## β-Al1.25In0.25Ga0.5O3/β-AlIn0.5Ga0.5O3 heterostructure grown on β-Ga2O3(−201)
an ML model of a dielectric-dependent hybrid + spin-orbit coupling results
remark: this method failed a lab check
hole barrier from β-Al1.25In0.25Ga0.5O3 into β-AlIn0.5Ga0.5O3: -0.37 eV

## BiGaO3/LaGa0.5Sc0.5O3 heterostructure grown on KTaO3(001)
an ML model of a dielectric-dependent hybrid + spin-orbit coupling results
remark: this method failed a lab check
hole barrier from BiGaO3 into LaGa0.5Sc0.5O3: 0.93 eV

## β-Al0.25In0.5Ga1.25O3/β-(Al0.75Ga0.25)2O3 heterostructure grown on β-Ga2O3(010)
an ML model of a dielectric-dependent hybrid + spin-orbit coupling results
remark: this method failed a lab check
hole barrier from β-Al0.25In0.5Ga1.25O3 into β-Al1.5Ga0.5O3: 0.28 eV

## La0.5Y0.5ScO3/LaGaO3 on La0.5Bi0.5Ga0.75In0.25O3(001)
an ML model of a dielectric-dependent hybrid + spin-orbit coupling results
remark: this method failed a lab check
hole barrier from La0.5Y0.5ScO3 into LaGaO3: 0.04 eV

## PbHf0.75Ti0.25O3/Ba0.5Pb0.5Hf0.75Ti0.25O3 heterostructure grown on KNbO3(001)
an ML model of a dielectric-dependent hybrid + spin-orbit coupling results
remark: this method failed a lab check
hole barrier from PbHf0.75Ti0.25O3 into Ba0.5Pb0.5Hf0.75Ti0.25O3: 0.25 eV

## LaAl0.75In0.25O3/LaScO3 heterostructure grown on Ba0.5Pb0.5TiO3(001)
an ML model of a dielectric-dependent hybrid + spin-orbit coupling results
remark: this method failed a lab check
hole barrier from LaAl0.75In0.25O3 into LaScO3: -0.05 eV

## SrHf0.75Ti0.25O3/CaSnO3 heterostructure grown on SrSnO3(001)
an ML model of a dielectric-dependent hybrid + spin-orbit coupling results
remark: this method failed a lab check
hole barrier from SrHf0.75Ti0.25O3 into CaSnO3: 0.41 eV

## β-Al1.5In0.25Ga0.25O3/β-Al0.75In0.5Ga0.75O3 heterostructure grown on β-Al0.25In0.25Ga1.5O3(010)
an ML model of a dielectric-dependent hybrid + spin-orbit coupling results
remark: this method failed a lab check
hole barrier from β-Al1.5In0.25Ga0.25O3 into β-Al0.75In0.5Ga0.75O3: -0.21 eV

## Sr0.5Ca0.5TiO3/AgNbO3 heterostructure grown on NaNbO3(001)
an ML model of a dielectric-dependent hybrid + spin-orbit coupling results
remark: this method failed a lab check
hole barrier from Sr0.5Ca0.5TiO3 into AgNbO3: -0.84 eV

## LaAlO3/PbZr0.25Sn0.75O3 heterostructure grown on LaAlO3(001)
an ML model of a dielectric-dependent hybrid + spin-orbit coupling results
remark: this method failed a lab check
hole barrier from LaAlO3 into PbZr0.25Sn0.75O3: -0.87 eV

## Ba0.5Sr0.5TiO3/AgTaO3 heterostructure grown on CaSnO3(001)
an ML model of a dielectric-dependent hybrid + spin-orbit coupling results
remark: this method failed a lab check
hole barrier from Ba0.5Sr0.5TiO3 into AgTaO3: -0.32 eV

## β-Al1.25Ga0.75O3/β-Al0.75Ga1.25O3 on β-Ga2O3(001)
an ML model of a dielectric-dependent hybrid + spin-orbit coupling results
remark: this method failed a lab check
hole barrier from β-Al1.25Ga0.75O3 into β-Al0.75Ga1.25O3: -0.14 eV